# Machine-learning estimates for real and hypothetical materials (not first-principles results)

When WZn2MgN4 (#121) (T = 300 K) is calculated with ML-DFT (r2SCAN), the lattice thermal conductivity without isotope scattering is 41 W m-1 K-1.

We ran ML-r2SCAN+rVV10 on AuLaTe2 (#14) (T = 300 K) and found that its lattice thermal conductivity without isotope scattering is 0.8 W m-1 K-1.

We ran ML-DFT (r2SCAN) on TaY2LiO6 (#14) (T = 300 K) and found that its lattice thermal conductivity without isotope scattering is 2.4 W m-1 K-1.

When AlGaMnTe3Se (#31) (T = 300 K) is calculated with ML-r2SCAN+rVV10, the lattice thermal conductivity without isotope scattering is 5 W m-1 K-1.

When Sb12TcO20 (#23) (T = 300 K) is calculated with ML-r2SCAN+U, the lattice thermal conductivity without isotope scattering is 0.9 W m-1 K-1.

We ran ML-r2SCAN+rVV10 on CaTcAg2F9 (P3m1) (at 300 K) and found that its lattice thermal conductivity without isotope scattering is 0.8 W m-1 K-1.

When Bi2Se2S (#10) (temperature: 300) is calculated with ML-DFT (r2SCAN), the r2SCAN-BTE orientationally averaged lattice thermal conductivity at room temperature in the isotopically pure limit is 1.4 W m-1 K-1.

When Al2SrS4 (#82) (T = 300 K) is calculated with ML-DFT (r2SCAN), the lattice thermal conductivity without isotope scattering is 1.8 W m-1 K-1.